Properties predicted by machine learning for known or invented materials

We ran ML-r2SCAN+rVV10 on amorphous Si29Sb26Se45 (remark: a learned potential made the glass) and found that its mass per unit volume is 4.11 g cm⁻³. When amorphous Al41Mg37Te19O3 oxide is calculated with ML-r2SCAN+rVV10 (remark: a learned potential made the glass), the mass per unit volume is 3.85 g cm⁻³. We ran ML-DFT-r2SCAN on amorphous Co51Ba49 (remark: a learned potential made the glass) and found that its mass per unit volume is 5.00 g cm⁻³. We ran ML-r2SCAN+rVV10 on amorphous Si71Al20B9 oxide (remark: a learned potential made the glass) and found that its mass per unit volume is 2.26 g cm⁻³. When amorphous 62.8SiO2·23CaO·9.4TiO2·4.7B2O3 is calculated with ML-r2SCAN+rVV10 (remark: a learned potential made the glass), the mass per unit volume is 2.59 g cm⁻³. When amorphous Zr0.46Si0.23Ta0.16Y0.15O0.88N0.75 is calculated with ML-r2SCAN+rVV10 (remark: a learned potential made the glass), the mass per unit volume is 5.69 g cm⁻³. We ran ML-r2SCAN+rVV10 on amorphous 55.7K2O·36.1SiO2·8.2B2O3 (remark: a learned potential made the glass) and found that its mass per unit volume is 2.68 g cm⁻³. We ran ML-r2SCAN+rVV10 on amorphous Sn5Ge34Se61 (remark: a learned potential made the glass) and found that its mass per unit volume is 4.52 g cm⁻³. When amorphous In0.69Al0.31O0.814N0.458 is calculated with ML-r2SCAN+rVV10 (remark: a learned potential made the glass), the mass per unit volume is 5.91 g cm⁻³. When amorphous 71Y2O3·29Nb2O5 is calculated with ML-r2SCAN+rVV10 (remark: a learned potential made the glass), the mass per unit volume is 5.18 g cm⁻³. We ran ML-r2SCAN+rVV10 on amorphous 46Li2O·35Ta2O5·19B2O3 (remark: a learned potential made the glass) and found that its mass per unit volume is 5.33 g cm⁻³. We ran ML-DFT-r2SCAN on amorphous Fe83W10Ta7 (remark: a learned potential made the glass) and found that its mass per unit volume is 10.10 g cm⁻³. We ran ML-DFT-r2SCAN on amorphous Ta20Si80 (remark: a learned potential made the glass) and found that its mass per unit volume is 6.48 g cm⁻³. When amorphous Co75Zr15Fe10 is calculated with ML-DFT-r2SCAN (remark: a learned potential made the glass), the mass per unit volume is 8.33 g cm⁻³. When amorphous 82.3SiO2·14.3La2O3·3.4CaO is calculated with ML-r2SCAN+rVV10 (remark: a learned potential made the glass), the mass per unit volume is 3.50 g cm⁻³. We ran ML-r2SCAN+rVV10 on amorphous 63.9SiO2·15B2O3·10.9P2O5·10.2Li2O (remark: a learned potential made the glass) and found that its mass per unit volume is 2.22 g cm⁻³. We ran ML-r2SCAN+rVV10 on amorphous Ti30Te28S42 (remark: a learned potential made the glass) and found that its mass per unit volume is 4.22 g cm⁻³. We ran ML-r2SCAN+rVV10 on amorphous Ni22Se52S26 (remark: a learned potential made the glass) and found that its mass per unit volume is 4.03 g cm⁻³. We ran ML-r2SCAN+rVV10 on amorphous 70.6Al2O3·12.8Nb2O5·16.5TiO2 (remark: a learned potential made the glass) and found that its mass per unit volume is 3.61 g cm⁻³. When amorphous Sn61Mg17Ga13Zn9 oxide is calculated with ML-r2SCAN+rVV10 (remark: a learned potential made the glass), the mass per unit volume is 5.98 g cm⁻³. We ran ML-r2SCAN+rVV10 on amorphous 52.2SnO2·21.7Al2O3·20.4ZnO·5.7Ga2O3 (remark: a learned potential made the glass) and found that its mass per unit volume is 5.38 g cm⁻³. When amorphous In61Ge23S16 is calculated with ML-r2SCAN+rVV10 (remark: a learned potential made the glass), the mass per unit volume is 5.97 g cm⁻³. When amorphous Hf47Al46La7 oxide is calculated with ML-r2SCAN+rVV10 (remark: a learned potential made the glass), the mass per unit volume is 6.82 g cm⁻³. When amorphous Pb61In39 oxide is calculated with ML-r2SCAN+rVV10 (remark: a learned potential made the glass), the mass per unit volume is 7.70 g cm⁻³. When amorphous 65.8HfO2·20.8Al2O3·13.4Ga2O3 is calculated with ML-r2SCAN+rVV10 (remark: a learned potential made the glass), the mass per unit volume is 7.09 g cm⁻³. When amorphous Al53P29Si18 oxide is calculated with ML-r2SCAN+rVV10 (remark: a learned potential made the glass), the mass per unit volume is 2.60 g cm⁻³. When amorphous Pb49B23Si21Zr7 oxide is calculated with ML-r2SCAN+rVV10 (remark: a learned potential made the glass), the mass per unit volume is 6.06 g cm⁻³. We ran ML-r2SCAN+rVV10 on amorphous Sb10Se76S14 (remark: a learned potential made the glass) and found that its mass per unit volume is 4.19 g cm⁻³. When amorphous La68Si17Al10Hf5 oxide is calculated with ML-r2SCAN+rVV10 (remark: a learned potential made the glass), the mass per unit volume is 5.70 g cm⁻³. When amorphous Al0.7Si0.26Sc0.04O1.31N0.213 is calculated with ML-r2SCAN+rVV10 (remark: a learned potential made the glass), the mass per unit volume is 3.01 g cm⁻³. We ran ML-r2SCAN+rVV10 on amorphous Sb13As5Te53Se29 (remark: a learned potential made the glass) and found that its mass per unit volume is 5.45 g cm⁻³. We ran ML-r2SCAN+rVV10 on amorphous 91MgO·9ZrO2 (remark: a learned potential made the glass) and found that its mass per unit volume is 3.26 g cm⁻³.